Machine-learning estimates, not calculations

At the surrogate r²SCAN+rVV10 level, an YH$_{2}$(110)/Hf$_{2}$Si(211) stack shows a work of separation of 1.84 J/m².
At the surrogate r²SCAN+rVV10 level, a Sn(110)/NaYS$_{2}$(10-14) stack (remark: this method failed a lab check: work of separation) shows a work of separation of 0.48 J/m².
According to surrogate r²SCAN+rVV10, Fd-3m Si(110) on Imma Ca3GeO(121) has a work of separation of 1.89 J/m².
At the surrogate r²SCAN+rVV10 level, a MgCu$_{2}$(100)/β-W(100) stack shows a work of separation of 4.36 J/m².
According to surrogate r²SCAN+rVV10, a TiGe$_{2}$(111)/Sc$_{2}$C(01-11) stack has a work of separation of 2.61 J/m².
At the surrogate r²SCAN+rVV10 level, a ScS(100)/FeRh(111) stack shows a work of separation of 2.06 J/m².
At the surrogate r²SCAN+rVV10 level, Cmcm FeAl6(100) on Pnnm CaCl2(010) (remark: this method failed a lab check: work of separation) shows a work of separation of 0.46 J/m².
According to surrogate r²SCAN+rVV10, a TaMoN(001)/KH(100) stack (remark: this method failed a lab check: work of separation) has a work of separation of 0.79 J/m².
At the surrogate r²SCAN+rVV10 level, a Sr$_{3}$As$_{4}$(010)/AlP(100) stack shows a work of separation of 1.18 J/m².
At the surrogate r²SCAN+rVV10 level, a Mo(111)/Nb(110) stack shows a work of separation of 4.47 J/m².
According to surrogate r²SCAN+rVV10, Ca(001) in contact with AlN(10−10) (remark: this method failed its lab check) has a work of separation of 1.74 J/m².
At the surrogate r²SCAN+rVV10 level, Pd(111) in contact with TiSi(110) (remark: this method has passed no lab check, and failed one on pairs that react) shows a work of separation of 3.94 J/m².
According to surrogate r²SCAN+rVV10, P63/mmc Sr(0001) on C2221 Y3TaO7(110) (remark: this method failed a lab check: work of separation) has a work of separation of 1.05 J/m².
At the surrogate r²SCAN+rVV10 level, Be(0001) in contact with YB$_{6}$(111) (remark: this method has passed no lab check, and failed one on pairs that react) shows a work of separation of 2.44 J/m².
According to surrogate r²SCAN+rVV10, Ccce AuSn4(010) on Fd-3m LaPt2(111) has a work of separation of 2.17 J/m².
According to surrogate r²SCAN+rVV10, a K(110)/TaB(001) stack has a work of separation of 0.98 J/m².
At the surrogate r²SCAN+rVV10 level, a Nb$_{2}$B$_{3}$(010)/monoclinic HfO$_{2}$(11-1) stack (remark: this method failed a lab check: work of separation) shows a work of separation of 2.13 J/m².
According to surrogate r²SCAN+rVV10, a TiSi$_{2}$(010) (Cmcm)/MgAg(100) stack has a work of separation of 2.08 J/m².
According to surrogate r²SCAN+rVV10, I4/mmm MoSi2(101) on Cmm2 V2MoO8(010) (remark: this method failed a lab check: work of separation) has a work of separation of 2.09 J/m².
According to surrogate r²SCAN+rVV10, a SrHCl(001)/KSnAs(10-10) stack has a work of separation of 0.27 J/m².
At the surrogate r²SCAN+rVV10 level, Fm-3m TiN(100) on Im-3m Fe(100) shows a work of separation of 5.03 J/m².
According to surrogate r²SCAN+rVV10, a Pt(110)/SrPd$_{2}$(100) stack has a work of separation of 3.46 J/m².
At the surrogate r²SCAN+rVV10 level, a Rh(111)/Pd$_{5}$B$_{2}$(201) stack shows a work of separation of 3.78 J/m².
According to surrogate r²SCAN+rVV10, a TaRu(101)/Ag(100) stack has a work of separation of 2.85 J/m².
According to surrogate r²SCAN+rVV10, a Rh(111)/Nb$_{6}$C$_{5}$(021) stack has a work of separation of 3.99 J/m².
At the surrogate r²SCAN+rVV10 level, a GeS$_{2}$(001)/CeO$_{2}$(111) stack shows a work of separation of 0.34 J/m².
At the surrogate r²SCAN+rVV10 level, P42/nmc HfO2(001) on Fm-3m YN(100) shows a work of separation of 1.52 J/m².
At the surrogate r²SCAN+rVV10 level, a Cr$_{5}$B$_{3}$(101)/PtGe(001) stack shows a work of separation of 3.72 J/m².
According to surrogate r²SCAN+rVV10, a TaC(100)/Ca$_{3}$PN(100) stack (remark: this method failed a lab check: work of separation) has a work of separation of 1.41 J/m².
At the surrogate r²SCAN+rVV10 level, a Ni$_{5}$Ge$_{3}$(110)/Mn$_{2}$Au(103) stack shows a work of separation of 2.79 J/m².
At the surrogate r²SCAN+rVV10 level, a BaSrTi$_{2}$O$_{6}$(110) [perovskite (100)]/LaCuOS(102) stack shows a work of separation of 1.49 J/m².
According to surrogate r²SCAN+rVV10, an YB$_{6}$(110)/MgB$_{7}$(010) stack (remark: this method failed a lab check: work of separation) has a work of separation of 3.04 J/m².